Formula, Space group, Method, Long-wavelength refractive index
NNi4Cr(NiCO2)Cl2, "C2/c, no. 15", ML-r2SCAN+U+rVV10 shifted to the HSE06 gap, 2.42